Properties predicted by machine learning for possibly hypothetical materials (not simulated directly):

| crystal | functional | remark | result |
|---|---|---|---|
| cobalt-iron-boron glass (71 at.% Co, 14 at.% Fe and 15 at.% B) | ML-r²SCAN | a learned potential made the glass | mean bond length 2.445 Å |
| half-Heusler LiZnP | ML-r²SCAN | - | widest phonon gap 36 cm-1 |